The reference value for the ML-estimated highest phonon frequency of K12Al5NO12 is 833 cm⁻¹.
Recall: the ML-estimated highest optical phonon frequency of BaIn2NiS5 is 47 meV.
The ML-estimated highest optical phonon frequency of Rb2NiTe2 is 269 wavenumbers (room temperature).
ML-estimated highest optical phonon frequency of Mg1.88Fe0.12SiO4 at 300 K: 947 cm-1
Ba4S8TaY, ML-estimated highest phonon frequency: 378 cm⁻¹ (RT)
Ta3CsTe2S12 datasheet
ML-estimated highest phonon frequency (typ.): 440 cm⁻¹